Estimates, from a fitted model

compound | ML-estimated electronic dielectric constant
Zn0.94Eu0.06Te: 7.3
aluminum mercury bromide (AlHg<sub>3</sub>Br<sub>6</sub>): 4.3
tetragonal FeYAsO [P4/nmm, tetragonal]: 12
Al<sub>0.12</sub>Ga<sub>0.38</sub>In<sub>0.5</sub>Sb<sub>0.7</sub>As<sub>0.3</sub>: 13
Al<sub>2</sub>Ho<sub>4</sub>CaB<sub>2</sub>O<sub>13</sub>: 3.5
S<sub>2</sub>Se: 5.7
calcium zinc iron oxide (Ca<sub>2</sub>Zn<sub>2</sub>Fe<sub>12</sub>O<sub>22</sub>): 5.4
KSm3F10: 2.3
rhombohedral strontium aluminum bismuth oxide (SrAl<sub>2</sub>Bi<sub>2</sub>O<sub>7</sub>) [R32, rhombohedral]: 3.7
Nb2NiCl12: 4.0
YbO<sub>3</sub>Rh: 7.2
Cd<sub>3</sub>O<sub>14</sub>Si<sub>2</sub>Sr<sub>6</sub>Y<sub>6</sub>: 5.1
V2TiN6 [P42/mnm]: 13
trigonal barium calcium antimonide (BaCa<sub>2</sub>Sb<sub>2</sub>) [P-3m1, trigonal]: 7.2
strontium scandium telluride (SrSc<sub>2</sub>Te<sub>4</sub>): 9
NdSbO4: 3.9